Machine-learning estimates (not simulated directly).

rhombohedral Rb₈Sr₆Lu₆GeTe₇O₄₂ (No. 148) / ML-r²SCAN, quasi-harmonic to first order / r2SCAN-calculated average linear thermal expansivity at T = 300 K 8.2 ×10⁻⁶ K⁻¹
cubic ZnCu₃Mo₁₂ (321) (No. 223) / ML-DFT (PBEsol) / E_surf 3.04 J/m^2
tetragonal MnIr(112) deposited on tetragonal ZnF₂(100) / ML-r²SCAN+rVV10 (remark: this method failed a lab check) / work of separation per unit area 1.27 J/m^2
CoAl(110) on MgB-ended MgB2(10−14) (aluminium diboride structure) / ML-r²SCAN+rVV10 (remark: this method failed a lab check) / interface separation energy 2.78 J/m^2
orthorhombic Sr₄Ca₂Ni₃O₉ (No. 71), temperature: 300 K / ML-r2SCAN meta-GGA / lattice thermal conductivity without isotope scattering 5.6 W/(m·K)
Imm2 Cu2GeTe3(121) on P63/mmc Sc2O2S(0001) / ML-r²SCAN+rVV10 with HSE06 band edges (remark: this method failed a lab check) / n-type Schottky barrier 1.37 eV
Hf (Im-3m), dilute Fe solute / ML-r2SCAN meta-GGA / solution energy relative to the elemental solute 0.79 eV
triclinic NaAlAs₂WSe₈O₅ (No. 2) / ML-r2SCAN meta-GGA / hole eff. mass 3.22 m₀
orthorhombic SrSb₂Se₄ (001) (No. 62), from the bulk band edges / ML-HSE06 hybrid DFT / IP 5.56 eV
tetragonal La₂YbS₄ (No. 122) / ML-DD-RSH-CAM with spin-orbit coupling / predicted band gap Eg 2.01 eV
LaYRh6B4 (Pmmm) / ML-r2SCAN meta-GGA / heat of formation -0.75 eV per atom
tetragonal NiGaRhO₄ (110) (No. 91) / ML-r²SCAN+U / E_surf 1.76 J/m^2
orthorhombic LiMg₆GaTe₈ (No. 44) / ML-r²SCAN+rVV10 / shear modulus 12.6 GPa
bilayer NiC₄N₂H₈O₄ / ML-r²SCAN+rVV10 (remark: this method failed a lab check) / separation energy per unit area 0.549 J/m^2
Sb(0001) deposited on Hf-terminated SrHfO₃(010) / ML-r²SCAN+rVV10 with HSE06 band edges / n-type Schottky barrier 3.36 eV
InNbF8 (P1) / ML-r²SCAN+rVV10 / compression modulus 25.1 GPa
AlGaAs (50% Al)–Al₀.₁₂₅Ga₀.₈₇₅As₀.₉₃₇₅P₀.₀₆₂₅ heterointerface on InP(001) / ML-HSE06 with spin–orbit coupling (remark: this method failed a lab check) / CBO (Al₀.₁₂₅Ga₀.₈₇₅As₀.₉₃₇₅P₀.₀₆₂₅ relative to Al₀.₅Ga₀.₅As) -0.35 eV
trigonal HfTiBiP (No. 164) / ML-r2SCAN meta-GGA / shear modulus 67 GPa
Sc9Ni5Pd10 (Pm) / ML-r²SCAN+rVV10 / heat of formation -0.73 eV per atom
Pt₃Au on a HfSiO₄ substrate / ML-r2SCAN meta-GGA (remark: a learned potential made the glass) / rigid work of separation 0.58 J/m^2
cubic Li₂AgIn (100) (No. 216) / ML-RPBE / OH adsorption energy (RPBE) -1.42 eV
orthorhombic SrRhPb (001) (No. 62) / ML-r2SCAN meta-GGA / E_vac − EF 2.70 eV
orthorhombic Hf₄Zr₄CuAgO₄ (001) (No. 25) / ML-DFT (PBEsol) / E_vac − EF 3.51 eV
amorphous Ta49Hf34In17 oxide / ML-r²SCAN+rVV10 (remark: a learned potential made the glass) / modulus of elasticity in tension 112 GPa